Machine-learning estimates, not calculations

Formula & Symmetry & System & Method & Remark & Result \\
\hline
Y3Al5O12 & - & interstitially diffusing Sn in charge state +2, garnet & ML-r2SCAN & - & energy barrier for diffusion (excluding formation) 1.13 eV \\
β-Ga2O3 & - & Sn substituting for Ga directly beside an interstitial Cr atom & ML-predicted HSE06 & - & complex binding energy, Sn_Ga(+1) + Cr_i(+2) → Sn_Ga–Cr_i(+3) -0.86 eV \\
monoclinic ZrO2 & P21/c & Hf_Zr-Na_Zr complex & surrogate HSE06 & - & binding energy of the +1 complex -0.06 eV \\
orthorhombic Si2N2O & - & nearest-neighbor pair of Hf on the Si site and F in place of one O atom & ML-predicted HSE06 & - & fixed-charge binding energy (q = +1) 0.78 eV \\
baddeleyite-type HfO2 & - & Ba on the Hf sublattice next to Fe on the Hf sublattice & ML-HSE06 & - & reaction energy gain for Ba_Hf(-2) + Fe_Hf(-2) → Ba_Hf–Fe_Hf(-4) -0.45 eV \\
hafnon, HfSiO4 & - & Si on O's site next to Sn on Hf's site & ML-HSE06 & shallow levels aren't counted & thermodynamic charge transition level (0/-1) from the valence band 3.94 eV \\
4H-SiC & P63mc & Se on the Si sublattice adjacent to Y substituting for C & ML-estimated HSE06 & shallow levels aren't counted & E_C − ε(+2/+1) 2.21 eV \\
wurtzite AlN & - & C on the N sublattice paired with the As_N substitutional defect at nearest-neighbour distance & ML-HSE06 & - & binding energy when E_F lies at mid-gap 0.11 eV \\
h-BN & - & Ga_B-Nb_B pair & ML-HSE06 & - & energy gain upon Ga_B(-1) + Nb_B(-1) → Ga_B–Nb_B(-2) 1.12 eV \\
2H-WSe2 & P63/mmc & indium at a tungsten site paired with sulfur substituting for selenium & ML-estimated HSE06 & shallow levels aren't counted & 0/-1 level relative to the VBM 0.22 eV \\
bulk 2H-MoS2 & - & one F atom in an interstitial position in the first coordination shell of Mg at a site normally held by Mo & surrogate HSE06 & - & binding energy of the complex formed via Mg_Mo(-2) + F_i(-1) → Mg_Mo–F_i(-3) -0.36 eV \\
zinc-blende GaAs & F-43m & complex of a Mg_Ga substitution and a Nb_Ga substitution & ML-estimated HSE06 & - & binding energy of the complex formed via Mg_Ga(-1) + Nb_Ga(+1) → Mg_Ga–Nb_Ga(0) 0.33 eV \\
alpha-Al2O3 & - & C_Al-Te_O complex & ML-predicted HSE06 & - & E_B (neutral) 2.35 eV \\
CdTe & F-43m & S_Te–V_Te complex [+2], zinc-blende & ML-HSE06 & - & migration energy 1.16 eV \\
InGaAs2 & - & Nb interstitial in the +1 charge state, ordered zinc-blende & ML-HSE06 & - & long-range migration barrier 0.9 eV \\
β-Si3N4 & - & substitutional Sb on the Si sublattice next to a C interstitial & estimated HSE06 & - & charge-neutral pair binding energy 2.04 eV \\
hexagonal La2O3 & - & single Zr atom replacing La and a single Cl interstitial side by side & surrogate HSE06 & shallow levels aren't counted & transition level above valence band (+3/+2) 0.25 eV \\
α-quartz SiO2 & - & Y_Si-C_i complex & ML-predicted HSE06 & shallow levels aren't counted & thermodynamic charge transition level (+2/+1) from the valence band 0.18 eV \\
MgO & Fm-3m & interstitial Fe diffusion, rock-salt, charge +3 & ML-r2SCAN & - & migration barrier 0.88 eV \\
AlAs & F-43m & interstitial Sn, q = +1, zinc-blende & ML-r2SCAN & - & rate-limiting migration barrier 1.29 eV \\
diamond cubic Si & Fd-3m & C_Si-Be_i pair & estimated HSE06 & shallow levels aren't counted & +1/0 thermodynamic level (from VBM) 0.31 eV \\
wurtzite GaN & - & zirconium substituting for gallium beside substitutional iron on the gallium sublattice & ML-HSE06 & shallow levels aren't counted & (+1/0) level measured from the valence band maximum 2.13 eV \\
zinc-blende GaP & - & substitutional C on the P sublattice next to substitutional Cd on the Ga sublattice & ML-predicted HSE06 & - & binding energy (positive if they attract) (C_P(-1) + Cd_Ga(-1) + 2 h⁺ → C_P–Cd_Ga(0)) 0.02 eV \\
tungstenite (WS2) & P63/mmc & Al on W's site next to interstitial H & ML-estimated HSE06 & - & binding energy (positive if they attract) (Fermi level at the conduction band's bottom) 1.22 eV \\
Ru & P63/mmc & O_Ru-V_Ru pair, hcp & ML-estimated r2SCAN & - & migration barrier 1.48 eV \\
c-In2O3 & - & Cu_i interstitial paired with an extra, interstitial Fe atom & ML-HSE06 & shallow levels aren't counted & +4/+3 transition level relative to the CBM (downward) 1.85 eV \\
Al & Fm-3m & P hopping via vacancies, fcc, on Al's site, paired with a vacancy of Al & ML-r2SCAN & - & long-range migration barrier 0.88 eV \\
Hf0.5Zr0.5O2 in hafnia's polar orthorhombic form, with Hf and Zr in alternate (001) planes & - & substitutional Sr on the Hf site paired with the O_i defect at nearest-neighbour distance & estimated HSE06 & - & energy lowering upon pairing, Sr_Hf(0) + O_i(0) → Sr_Hf–O_i(0) 1.46 eV \\
ZnS & F-43m & W migration by the interstitial mechanism, zinc-blende, charge +2 & ML-estimated r2SCAN & - & migration enthalpy 1.07 eV \\
LaAlO3 & - & +1 state of the interstitial Ga atom, rhombohedral & ML-predicted HSE06 & - & activation energy for migration 1.02 eV \\
bixbyite Y2O3 & - & single Si atom replacing Y in the first coordination shell of As substituting for Y & ML-estimated HSE06 & - & defect-pair binding energy for As_Y(-2) + Si_Y(+1) → As_Y–Si_Y(-1) 1.36 eV \\
rutile SnO2 & - & C_O-Si_Sn pair & ML-estimated HSE06 & shallow levels aren't counted & +4/+2 transition level relative to the CBM (downward) 1.17 eV \\